formula & space group & theory & ε(0) \\
\hline
Ba$_{3}$V$_{2}$O$_{8}$ & P1, no. 1 & ML-r2SCAN0 & 13.9 \\